Formula  Symmetry  Case  Functional  Remark  Result
VCu3F9  P21/m  -  ML-r²SCAN  -  shear elastic modulus 23 GPa
non-crystalline LaSeS (atomic ratio La:Se:S = 6:56:38)  -  -  ML-r²SCAN+rVV10  a learned potential made the glass  ΔE_f -0.1 eV per atom
orthorhombic CsLiSO₄  Pnma, no. 62  -  ML-r²SCAN  -  clamped-ion dielectric permittivity ε(∞) 2.3
amorphous Zn72Ti19W9 oxide  -  -  ML-r²SCAN+rVV10  a learned potential made the glass  density ρ 5.6 g/cm3
tetragonal RbTl₂HgBr₅  I4/mcm, no. 140  at 300 K  ML-r²SCAN+rVV10  -  phonon thermal conductivity of the isotopically pure crystal 0.27 W m⁻¹ K⁻¹
ZnSnO3  R3c  Ga on Sn's site  ML-HSE06  further charges may be stable  (0/+1) thermodynamic transition level above the valence band edge 0.3 eV
hexagonal Ba₂Ca₃Sc₅B₅O₂₀  P6₃/mmc, no. 194  neutral oxygen vacancy (VO), O-rich  ML-r²SCAN  -  E_form 6.4 eV
Ru(0001)/KCl(001) (rock salt structure)  -  -  ML-r²SCAN+rVV10 with HSE06 band edges  -  Schottky barrier height for electrons 2.7 eV
rhombohedral Cu₂GaGe  R3̄m, no. 166  -  ML-r²SCAN  -  estimated bandgap 0.0 eV
Fm3̄m Rb₂Se(111)/I4/mmm Ba₂ZnN₂(001) interface, lattice match 3  -  -  ML-r²SCAN+rVV10 with HSE06 band edges  -  valence-band edge of Rb₂Se above that of Ba₂ZnN₂ -1.7 eV
TiPt₈/Ga₂AsSb(001) interface  -  -  ML-r²SCAN with HSE06 band edges  this method failed a lab check  Schottky barrier height for electrons 0.2 eV
amorphous Si58Tb42 oxide  -  -  ML-r²SCAN  a learned potential made the glass  estimated band gap including tail states 4.6 eV
Y₃Cd on top of a-Al₂O₃, with 2 interfacial O atoms per nm²  -  -  ML-r²SCAN  a learned potential made the glass; this method failed a lab check  effective work function (EWF) 3.4 eV
trigonal HfGeI₆  P3̄1c, no. 163  -  ML-r²SCAN+rVV10  -  effective mass of electrons 1.9 mₑ
P6₃/mmc CuAlO₂(112̄0)/P4̄2₁c Pd₄S(001)  -  -  ML-r²SCAN+rVV10  this method failed a lab check  work of separation (WoS) 1.8 J m⁻²
hexagonal Mg₃Ta₂Sn₂Ga₈  P6̄m2, no. 187  -  ML-r²SCAN  -  bulk modulus B_0 82 GPa
monoclinic La₂SnO₅(102̄) slab  P2₁/c, no. 14  -  ML-r²SCAN  -  ionisation energy 5.8 eV
monoclinic Sr₇CoRh₈Se₈O₄₈  P2₁, no. 4  -  ML-HSE06  -  estimated bandgap 1.6 eV
interface of GaP with Zn₀.₈₇₅Mg₀.₁₂₅S₀.₆₈₇₅Te₀.₃₁₂₅ on a (001) GaAs substrate  -  -  ML-HSE06 with spin–orbit coupling  this method failed a lab check  valence-band edge of GaP above that of Zn₀.₈₇₅Mg₀.₁₂₅S₀.₆₈₇₅Te₀.₃₁₂₅ 0.3 eV
Mg2ZrO4  Fd-3m  -  ML-r²SCAN+U  -  bulk modulus B_0 151 GPa
cubic Ni₃IrO₄  Pm3̄m, no. 221  -  ML-GGA-PBEsol  -  electron-phonon resistivity at 300 K 19 μΩ-cm
orthorhombic SrBiO₂Br  Cmcm, no. 63  bismuth vacancy (VBi), in the growth that favours it most  ML-r²SCAN with HSE06 band edges  further charges may be stable  defect formation energy at mid-gap 2.7 eV
orthorhombic Cu₄TeS₃  Pmn2₁, no. 31  -  ML-r²SCAN+rVV10  -  ħω_p 3.5 eV
non-crystalline Ta–Bi–Ti–O (23.7 at.% Ta, 3.6 at.% Bi, 2.7 at.% Ti and 70 at.% O)  -  -  ML-r²SCAN+rVV10  a learned potential made the glass  density ρ 7.5 g/cm3
cubic IrCu(110) slab  Pm3̄m, no. 221  -  ML-r²SCAN+rVV10  -  electron work function 5.3 eV
cubic Cd₃BeSe₄  P4̄3m, no. 215  fluorine at the selenium position (FSe)  an ML model of the study of a defect (r²SCAN+rVV10, against HSE06's band edges, with one trapped carrier's self-interaction removed)  further charges may be stable  energy of formation of the defect with the Fermi energy at the gap centre, in the growth limit that favours it 1.7 eV
hexagonal C₉H₂₁O₄P  P6₃, no. 173  -  ML-r²SCAN  -  direction-averaged phonon thermal conductivity of the isotopically pure crystal at 300 K from the Boltzmann transport equation with r2SCAN 1.3 W m⁻¹ K⁻¹
trigonal Hf₃ZrAl₈(101̄1) slab  P3m1, no. 156  -  ML-GGA-PBEsol  -  surface energy per unit area 1.9 J m⁻²
tetragonal Ba₈As₅Br  I4̄, no. 82  -  ML-r²SCAN+rVV10  -  enthalpy of formation -1.6 eV per atom
Ca₃Si on top of a-HfO₂  -  -  ML-r²SCAN  a learned potential made the glass; this method failed a lab check  effective work function (EWF) 3.2 eV
amorphous Si51Al30Ti19 oxide  -  -  ML-r²SCAN+rVV10  a learned potential made the glass  density ρ 2.7 g/cm3
Mn2Zr2O  Cmce  -  ML-r²SCAN  -  shear elastic modulus 72 GPa